formula & symmetry & functional & surface energy γ [J m⁻²] \\
\hline
Rb2LiAlBr6(100) surface & Pna2_1 & ML-r2SCAN+rVV10 & 0.23 \\